* Ba3Al10TiO20 (C2/m), at 300 K: ML-r²SCAN isotopically pure lattice thermal conductivity 5 W m-1 K-1
* SnGe5Si (No. 9), temperature: 300 K: ML-r²SCAN isotopically pure lattice thermal conductivity 23 W m-1 K-1
* AgCd2GaS4 (I-42m), temperature: 300: ML-r²SCAN+rVV10 isotopically pure average lattice thermal conductivity at room temperature (r2SCAN, BTE) 2.0 W m-1 K-1
* Pt2CuSrO6 (No. 65), temperature: 300 K: ML-r²SCAN+U isotopically pure lattice thermal conductivity 33 W m-1 K-1
* MnMg4S5 (No. 156), temperature: 300 K: ML-r²SCAN isotopically pure lattice thermal conductivity 18 W m-1 K-1
* Np3Ca4Ba2N6O6 (No. 143): ML-r²SCAN+rVV10 isotopically pure average lattice thermal conductivity at room temperature (r2SCAN, BTE) 3 W m-1 K-1
* NaSi2N3 (No. 36): ML-r²SCAN isotopically pure average lattice thermal conductivity at room temperature (r2SCAN, BTE) 41 W m-1 K-1
* AlAgTeS (No. 9), temperature: 300: ML-r²SCAN isotopically pure average lattice thermal conductivity at room temperature (r2SCAN, BTE) 1.1 W m-1 K-1
* Ca2FeSbO5 (P21), at 300 K: ML-r²SCAN+U isotopically pure lattice thermal conductivity 1.9 W m-1 K-1
* FeBa3As6O19 (No. 193): ML-r²SCAN isotopically pure average lattice thermal conductivity at room temperature (r2SCAN, BTE) 6 W m-1 K-1
* Zr2U6TiO24 (C2/c), temperature: 300: ML-r²SCAN+rVV10 isotopically pure average lattice thermal conductivity at room temperature (r2SCAN, BTE) 3.1 W m-1 K-1
* CrGeS4 (P-1), at 300 K: ML-r²SCAN+rVV10 isotopically pure lattice thermal conductivity 8 W m-1 K-1
* ScRbBr4 (No. 14), temperature: 300: ML-r²SCAN isotopically pure average lattice thermal conductivity at room temperature (r2SCAN, BTE) 0.29 W m-1 K-1
* InGa2AlO6 (C2/c), at 300 K: ML-r²SCAN isotopically pure lattice thermal conductivity 13 W m-1 K-1
* ThBa2H8 (No. 71), temperature: 300 K: ML-r²SCAN isotopically pure lattice thermal conductivity 7 W m-1 K-1
* LaIn3Fe2Co2O12 (R-3), at 300 K: ML-r²SCAN+U isotopically pure lattice thermal conductivity 5 W m-1 K-1
* Mg4Al3In4Bi2N13 (Pmc21), at 300 K: ML-r²SCAN isotopically pure lattice thermal conductivity 24 W m-1 K-1
* Ag2Nb4O11 (R3c), at 300 K: ML-r²SCAN isotopically pure lattice thermal conductivity 1.4 W m-1 K-1
* LuK3Sb2O6 (No. 164), temperature: 300 K: ML-r²SCAN isotopically pure lattice thermal conductivity 2.5 W m-1 K-1
* cobalt tantalate (CoTa2O6) (No. 31), temperature: 300 K: ML-r²SCAN isotopically pure lattice thermal conductivity 5 W m-1 K-1
* VY3La2As2O14 (No. 119), temperature: 300 K: ML-r²SCAN isotopically pure lattice thermal conductivity 4 W m-1 K-1
* ammonium pentazolate (NH4N5) (No. 54), temperature: 300: ML-r²SCAN isotopically pure average lattice thermal conductivity at room temperature (r2SCAN, BTE) 2.4 W m-1 K-1
* AlCd2AgS4 (No. 31), temperature: 300: ML-r²SCAN isotopically pure average lattice thermal conductivity at room temperature (r2SCAN, BTE) 1.9 W m-1 K-1
* PdMgSe2 (No. 131), temperature: 300 K: ML-r²SCAN isotopically pure lattice thermal conductivity 12 W m-1 K-1